Estimated by a model fitted to DFT

MgCu2(111) grown on La2O2Te(102) | estimated r2SCAN+rVV10 (remark: this method failed a lab check: work of separation) | ideal work of separation: 0.98 J/m²
Pm-3m YbPd(111) on P4/nmm HfSiS(001) | estimated r2SCAN+rVV10 | ideal work of separation: 1.55 J/m²